Output of a DFT surrogate for materials that may not exist (not first-principles results):

| crystal | symmetry | method | predicted band-gap energy [eV] |
|---|---|---|---|
| Ba1 Mg1 Pt3 Si1 Zr1 | P6_3mc | ML-DFT (r2SCAN) | 0.00 |
| Ba2 Ca5 Na1 S7 Si1 | P-3m1 | ML-DFT (r2SCAN) | 0.81 |
| Cr-Pd-Pt compound CrPdPt4 | Pmmm | ML-DFT (r2SCAN) | 0.00 |
| zirconium gold gallium nitride (Zr4AuGaN2) | P-6m2 | ML-DFT (r2SCAN) | 0.00 |